Output of a DFT surrogate:

## CaIn₂Ge (P2₁/m)
ML-r2SCAN results
rms Fermi velocity: 6.4 ×10⁵ m/s

## Ta8Ti4CuPt3 (P-6m2)
ML-r2SCAN results
rms Fermi velocity: 2.5 ×10⁵ m/s

## Ti₅Mn₅VB₂C (Pmn2₁)
ML-r2SCAN results
rms Fermi velocity: 1.8 ×10⁵ m/s

## Ti3NiCo2 (P4/mmm)
ML-r2SCAN results
rms Fermi velocity: 3.2 ×10⁵ m/s